compound, space group, case, theory, ionization potential [eV]
Mg7Be9GaTeS16, C2, (100) surface, ML-r²SCAN, 4.85
HfZr2O6, Pbca, (001) surface, ML-r²SCAN, 7.40
trigonal KTlZnF6, "P-31c, no. 163", (10-11) surface, ML-r²SCAN, 7.92
orthorhombic Rb3CaSn2Br9, "Pnma, no. 62", (0 1 1) surface, ML-r2SCAN+rVV10, 5.57
orthorhombic AgPtSbS3, "P212121, no. 19", (0 1 0) surface, ML-r2SCAN+rVV10, 5.58
Tl5Ta2Nb3O10F10, Pc, (010) surface, ML-r²SCAN, 6.33
triclinic CaTaO4, "P-1, no. 2", (1 1 0) surface, ML-r²SCAN, 6.28
monoclinic Gd2S3, "P21/m, no. 11", (3 0 -1) surface, ML-r²SCAN, 6.22
LiCd2GaSe2S2, Cm, (010) surface, ML-r2SCAN+rVV10, 6.11
rhombohedral Cd2Hf7O16, "R-3, no. 148", (11-23) surface, ML-r²SCAN, 6.79
triclinic LiFeP2O7, "P-1, no. 2", (1 0 0) surface, ML-r2SCAN+U+rVV10, 7.62
InP, F-43m, (110) surface, ML-r2SCAN+rVV10, 5.39
monoclinic Li8Ca5MgSi4N12, "C2/m, no. 12", (1 1 -1) surface, ML-r²SCAN, 3.28
orthorhombic KZn4P3, "Cmcm, no. 63", (0 1 0) surface, ML-r²SCAN, 3.21
monoclinic AgCrZrS4, "Cm, no. 8", (0 1 0) surface, ML-r²SCAN, 5.87
P3N3Cl3F3, Cmc21, (011) surface, ML-r2SCAN+rVV10, 8.02